As$_{2}$MoO$_{5}$ (P2$_{1}$/c, #14) by ML-r2SCAN0 (remark: without LO-TO splitting) => highest zone-center phonon frequency 926 cm⁻¹
Cl$_{3}$Fe$_{4}$O (Pm-3m, #221) by ML-DFT-r2SCAN => estimated band gap 0.0 eV
α-Ga$_{2}$O$_{3}$ (0001)/Zr$_{5}$Si$_{3}$ interface by ML-r2SCAN with HSE06 band edges (remark: this method failed a lab check) => electron barrier 0.0 eV
Ag$_{2}$CdGeS$_{4}$ (Pmn2$_{1}$, #31), In$_{Cd}$, in the growth regime where the defect forms most readily by ML-r2SCAN with HSE06 band edges (remark: further charges may be stable) => formation energy with Fermi level in mid gap 0.3 eV
Pm-3m HfRu(100) on Pm-3m FeNi3(111) by ML-r2SCAN+rVV10 (remark: this method failed a lab check) => work of separation 4.3 J/m²
MgB$_{7}$ (001) (Imma) with a Ta$_{5}$Si$_{3}$ (110) (I4/mcm) overlayer by ML-r2SCAN+rVV10 with HSE06 band edges (remark: this method failed a lab check) => electron barrier 0.7 eV
monolayer BiOCl/Al (111) by ML-r2SCAN+rVV10 with HSE06 band edges (remark: this method failed a lab check) => electron barrier -0.3 eV
HfZrO$_{4}$ (001) (P-1) [baddeleyite (001)]/InSe (0001) (R3m) interface by ML-r2SCAN+rVV10 with HSE06 band edges => valence offset (film less substrate) -2.3 eV
Ga$_{24}$Si$_{3}$SnZn$_{3}$ (P-1, #2) by ML-r2SCAN, quasi-harmonic to first order => mean linear thermal expansion at 300 K by r2SCAN 18 10⁻⁶/K
KTbS$_{2}$ (10-14) (R-3m) on CaI$_{2}$ (0001) (P-3m1) by ML-r2SCAN+rVV10 (remark: this method failed a lab check) => work of separation 0.2 J/m²
Fm-3m NaCl(100) on P-3m1 BaMg2Sb2(0001) by ML-r2SCAN+rVV10 with HSE06 band edges => valence offset (film less substrate) -4.5 eV
monolayer InSe/VTe$_{2}$ by ML-r2SCAN+rVV10 with HSE06 band edges (remark: this method failed a lab check) => electron barrier 0.8 eV